Estimates for ideal, clean interfaces

Fddd TiGe2(010) on Imm2 Cu2GeTe3(010) by surrogate r²SCAN+rVV10 → interfacial work of separation 1.04 J/m²
film of body-centered cubic K(110) on cubic antiperovskite Na3OCl(110) by surrogate r²SCAN+rVV10 (remark: this method failed a lab check: work of separation) → interfacial work of separation 0.36 J/m²
film of tetragonal Hf3Te2(001) on fcc Cu(100) by surrogate r²SCAN+rVV10 → interfacial work of separation 1.06 J/m²
film of orthorhombic ScSi(001) on chalcopyrite CaGeN2(001) by surrogate r²SCAN+rVV10 (remark: this method failed a lab check: work of separation) → interfacial work of separation 2.28 J/m²
film of cubic Mo3Si(110) on rhombohedral Pt2Te3(0001) by surrogate r²SCAN+rVV10 → interfacial work of separation 2.34 J/m²
film of cubic ScS(100) on cubic LuPd(100) by surrogate r²SCAN+rVV10 → interfacial work of separation 1.59 J/m²
ZrSiO4(101) (zircon type) with a Ce(111) overlayer by surrogate r²SCAN+rVV10 (remark: this method failed a lab check: a work of adhesion's change between two substrates) → interfacial work of separation 2.06 J/m²
film of orthorhombic Mo2C(010) on cubic NiMnSb(110) by surrogate r²SCAN+rVV10 → interfacial work of separation 3.24 J/m²
P42/mnm TaO2(110) on Pnma PdSi(011) by surrogate r²SCAN+rVV10 → interfacial work of separation 1.7 J/m²
Imma BaAg2(011) on R-3m PdCoO2(0001) by surrogate r²SCAN+rVV10 → interfacial work of separation 3.08 J/m²
film of hexagonal Pt2B(0001) on hexagonal VB2(10-11) by surrogate r²SCAN+rVV10 → interfacial work of separation 3.61 J/m²
film of L12-ordered CuAu3(110) on orthorhombic V3B4(110) by surrogate r²SCAN+rVV10 → interfacial work of separation 3.12 J/m²
film of orthorhombic PtSi(101) on β-Co(110) by surrogate r²SCAN+rVV10 → interfacial work of separation 3.56 J/m²
film of hexagonal Zr3Al3C5(0001) on cubic Li2S(110) by surrogate r²SCAN+rVV10 (remark: this method failed a lab check: work of separation) → interfacial work of separation 1.06 J/m²
P4/mmm CuAu(110) on Pbam Pb3O4(110) by surrogate r²SCAN+rVV10 (remark: this method failed a lab check: work of separation) → interfacial work of separation 0.98 J/m²
film of monoclinic TaS3(10-2) on orthorhombic Ba2ZnAs2(010) by surrogate r²SCAN+rVV10 (remark: this method failed a lab check: work of separation) → interfacial work of separation 0.56 J/m²
film of body-centered cubic W(111) on tetragonal Ga2Te5(101) by surrogate r²SCAN+rVV10 (remark: this method failed a lab check: work of separation) → interfacial work of separation 2.9 J/m²
film of hexagonal LaZn5(0001) on cubic ZrN(100) by surrogate r²SCAN+rVV10 → interfacial work of separation 1.81 J/m²
P4/mbm Ta3B2(100) on Pa-3 RuTe2(100) by surrogate r²SCAN+rVV10 (remark: this method failed a lab check: work of separation) → interfacial work of separation 2.53 J/m²
film of fcc Cu(111) on FeB-type TiB(210) by surrogate r²SCAN+rVV10 → interfacial work of separation 3.4 J/m²
film of cubic CuI(111)A on cubic Li2Se(111) by surrogate r²SCAN+rVV10 → interfacial work of separation 0.55 J/m²
Fm-3m Au(110) on Im-3m W(110) by surrogate r²SCAN+rVV10 → interfacial work of separation 3.66 J/m²
Pm-3m TmMg(110) on F-43m NiMnSb(111) by surrogate r²SCAN+rVV10 → interfacial work of separation 2.59 J/m²
film of hexagonal Ta2AlC(0001) on monoclinic Pt6Si5(001) by surrogate r²SCAN+rVV10 → interfacial work of separation 4.78 J/m²
film of CsCl-type HoMg(100) on cubic MgPd(111) by surrogate r²SCAN+rVV10 → interfacial work of separation 3.01 J/m²
Pb(111) on TiC(110) (rock salt structure) by surrogate r²SCAN+rVV10 (remark: this method has passed no lab check, and failed one on pairs that react) → interfacial work of separation 2.02 J/m²
film of PuBr3-type DyCl3(001) on trigonal SrZn2As2(0001) by surrogate r²SCAN+rVV10 → interfacial work of separation 0.28 J/m²
film of cubic LaSe(100) on cubic Ta3Al2C(100) by surrogate r²SCAN+rVV10 → interfacial work of separation 1.94 J/m²
film of cubic ThN(100) on rhombohedral Ba2NF(10-14) by surrogate r²SCAN+rVV10 (remark: this method failed a lab check: work of separation) → interfacial work of separation 1.04 J/m²
film of hexagonal NbN(10-10) on orthorhombic Rb2PtS2(001) by surrogate r²SCAN+rVV10 (remark: this method failed a lab check: work of separation) → interfacial work of separation 0.59 J/m²
F-43m CdTe(100) on Pm-3m RbCaF3(100) by surrogate r²SCAN+rVV10 → interfacial work of separation 0.5 J/m²
Pm-3m ThRh3(111) on Pm-3m VTc(110) by surrogate r²SCAN+rVV10 → interfacial work of separation 4.49 J/m²